Estimates for ideal, clean interfaces

formula & functional & remark & result \\
\hline
Ca$_{3}$BN$_{3}$(110) (P4/mmm) covered by BaPd(010) (Cmcm) & surrogate r2SCAN+rVV10 & this method failed a lab check: work of separation & work of interfacial separation 0.8 J/m² \\
KAlF$_{4}$(001) (P4/mbm) covered by PdCu$_{3}$(110) (Pm$\bar{3}$m) & surrogate r2SCAN+rVV10 & this method failed a lab check: work of separation & work of interfacial separation 0.3 J/m² \\
BP(110) (F$\bar{4}$3m) covered by Ta$_{3}$S$_{2}$(010) (Aem2) & surrogate r2SCAN+rVV10 & this method failed a lab check: work of separation & work of interfacial separation 1.2 J/m² \\
HfO$_{2}$(110) (Pca2$_{1}$) covered by TiAl(101) (P4/mmm) & surrogate r2SCAN+rVV10 & this method failed a lab check: work of separation & work of interfacial separation 2.2 J/m² \\
AlN(10$\bar{1}$0) (P6$_{3}$mc) covered by ZrPtGe(101) (Pnma) & surrogate r2SCAN+rVV10 & this method failed a lab check: work of separation & work of interfacial separation 2.3 J/m² \\
R32 Ni3Se2(11-20) on Pm-3m ScAl3(110) & surrogate r2SCAN+rVV10 & - & work of interfacial separation 3.8 J/m² \\
Hf$_{3}$Ge$_{2}$(110) (P4/mbm) covered by Ta$_{6}$S(001) (C2/c) & surrogate r2SCAN+rVV10 & - & work of interfacial separation 4.4 J/m² \\
CdSnAs$_{2}$(110) (I$\bar{4}$2d) covered by Mo$_{5}$Si$_{3}$(110) (I4/mcm) & surrogate r2SCAN+rVV10 & this method failed a lab check: work of separation & work of interfacial separation 2.5 J/m² \\
Ni(111) on NbN(110) (rock salt structure) & surrogate r2SCAN+rVV10 & this method has passed no lab check, and failed one on pairs that react & work of separation (WoS) 3.6 J/m² \\
SrRuO$_{3}$(010) (Pnma) covered by FeB(001) (Pnma) & surrogate r2SCAN+rVV10 & - & work of interfacial separation 3.5 J/m² \\
Fm-3m AgCl(100) on Fd-3m MgAl2O4(100) & surrogate r2SCAN+rVV10 & - & work of interfacial separation 1.1 J/m² \\
MoSe$_{2}$(0001) (P6$_{3}$/mmc) covered by LiTl(110) (Pm$\bar{3}$m) & surrogate r2SCAN+rVV10 & this method failed a lab check: work of separation & work of interfacial separation 0.6 J/m² \\
SrZn$_{2}$As$_{2}$(0001) (P$\bar{3}$m1) covered by LaPt$_{2}$(111) (Fd$\bar{3}$m) & surrogate r2SCAN+rVV10 & this method failed a lab check: work of separation & work of interfacial separation 2 J/m² \\
YSF(10$\bar{1}$0) (P6$_{3}$/mmc) covered by Mo(110) (Im$\bar{3}$m) & surrogate r2SCAN+rVV10 & this method failed a lab check: work of separation & work of interfacial separation 1.3 J/m² \\
NaH(100) (Fm$\bar{3}$m) covered by Al(111) (Fm$\bar{3}$m) & surrogate r2SCAN+rVV10 & this method failed a lab check: work of separation & work of interfacial separation 0.4 J/m² \\
R-3m CaUO4(01-12) on I-4 ZnAl2Te4(100) & surrogate r2SCAN+rVV10 & - & work of interfacial separation 0.2 J/m² \\